Estimated by a model fitted to DFT

[ML-estimated r²SCAN+rVV10] Pm-3m LaZn(110) on Cmcm BaZnOS(110) (remark: this method failed a lab check: work of separation): work of interfacial separation = 2.36 J m⁻²